# Neural-network predictions for materials that may not exist (not calculations)

ML-r²SCAN+rVV10 with HSE06 band edges predicts that an arsenic-on-aluminum antisite defect in ordered Ga0.5Al0.5As (R3m) (remark: further charges may be stable) has a (+/0) donor level above the valence band of 0.98 eV.
ML-DD-RSH-CAM predicts that potassium incorporated on the barium sublattice in Ba2GaNbO6 (Fm-3m) (remark: further charges may be stable) has a (+/0) donor level above the valence band of 0.96 eV.
ML-r²SCAN with HSE06 band edges gives hydrogen in an interstitial position in Ag2ZnIn2S5 (Cm) (remark: further charges may be stable) a (+/0) donor level above the valence band of 1.22 eV.
ML-HSE06 predicts that F on Se's site in WSe2 (P63/mmc) (remark: further charges may be stable) has a (+/0) donor level above the valence band of 0.71 eV.
ML-HSE06 predicts that indium incorporated on the tin sublattice in foordite tin niobate (remark: further charges may be stable) has a (+/0) donor level above the valence band of 0.98 eV.
ML-HSE06 predicts that lithium incorporated on the magnesium sublattice in Ba2MgWO6 (barium magnesium tungstate) (Fm-3m) (remark: further charges may be stable) has a (+/0) donor level above the valence band of 0.51 eV.
ML-DD-RSH-CAM predicts that antimony incorporated on the tungsten sublattice in ordered W0.5Mo0.5O3 (Amm2) (remark: further charges may be stable) has a (+/0) donor level above the valence band of 1.29 eV.
ML-HSE06 predicts that sulfur incorporated on the phosphorus sublattice in ordered InAs0.5P0.5 (R3m) (remark: further charges may be stable) has a (+/0) donor level above the valence band of 0.84 eV.
ML-r²SCAN with HSE06 band edges predicts that interstitial O in RbBO2 (I-42d) (remark: further charges may be stable) has a (+/0) donor level above the valence band of 1.01 eV.
ML-HSE06 predicts that a sulfur-on-neptunium antisite defect in Ba2UNpS6 (P21/c) (remark: further charges may be stable) has a (+/0) donor level above the valence band of 0.40 eV.
ML-r²SCAN with HSE06 band edges predicts that zirconium incorporated on the yttrium sublattice in YB3O6 (yttrium metaborate) (Ibam) (remark: further charges may be stable) has a (+/0) donor level above the valence band of 4.44 eV.
ML-r²SCAN+rVV10 with HSE06 band edges gives aluminum incorporated on the cadmium sublattice in Ag2CdSiTe4 (I-42m) (remark: further charges may be stable) a (+/0) donor level above the valence band of 1.11 eV.
ML-r²SCAN with HSE06 band edges predicts that hydrogen in an interstitial position in MgTeO4 (Cmcm) (remark: further charges may be stable) has a (+/0) donor level above the valence band of 3.12 eV.
ML-r²SCAN+rVV10 with HSE06 band edges predicts that barium incorporated on the cadmium sublattice in AgCd2GaSe4 (I-42m) (remark: further charges may be stable) has a (+/0) donor level above the valence band of 0.09 eV.
ML-r²SCAN with HSE06 band edges predicts that a tin self-interstitial in HfSnO4 (P21) (remark: further charges may be stable) has a (+/0) donor level above the valence band of 3.78 eV.
ML-HSE06 gives antimony incorporated on the tellurium sublattice in MgTe2 (magnesium ditelluride) (Pa-3) (remark: further charges may be stable) a (+/0) donor level above the valence band of 0.14 eV.
ML-r²SCAN with HSE06 band edges gives magnesium incorporated on the copper sublattice in Cu3NbSe2S2 (Cmm2) (remark: further charges may be stable) a (+/0) donor level above the valence band of 1.62 eV.
ML-r²SCAN+rVV10 with HSE06 band edges gives calcium incorporated on the indium sublattice in InGaS3 (Cmc21) (remark: further charges may be stable) a (+/0) donor level above the valence band of 0.39 eV.
ML-r²SCAN+rVV10 with HSE06 band edges gives selenium incorporated on the phosphorus sublattice in SrCa2P2 (P-3m1) (remark: further charges may be stable) a (+/0) donor level above the valence band of 2.28 eV.
ML-r²SCAN+rVV10 with HSE06 band edges predicts that europium incorporated on the scandium sublattice in Cs2LiScBi2 (Ibam) (remark: further charges may be stable) has a (+/0) donor level above the valence band of 0.11 eV.
ML-r²SCAN with HSE06 band edges predicts that aluminum incorporated on the magnesium sublattice in Ag2MgGeO4 (I-4) (remark: further charges may be stable) has a (+/0) donor level above the valence band of 1.95 eV.
ML-HSE06 gives selenium incorporated on the phosphorus sublattice in IrPTe (Pbca) (remark: further charges may be stable) a (+/0) donor level above the valence band of 1.39 eV.
ML-r²SCAN with HSE06 band edges gives an oxygen self-interstitial in Li3B7O12 (P-1) (remark: further charges may be stable) a (+/0) donor level above the valence band of 1.16 eV.
ML-HSE06 predicts that a fluorine self-interstitial in CaF2 (calcium fluoride) (P42/mnm) (remark: further charges may be stable) has a (+/0) donor level above the valence band of 0.37 eV.